# Surrogate-model predictions for possibly hypothetical materials

The neutral Vac_O defect in monoclinic NaTa3O8 (P21/m) (in the oxygen-rich limit) was studied in ML-HSE06, where its defect formation enthalpy ΔHf equals 5.81 eV.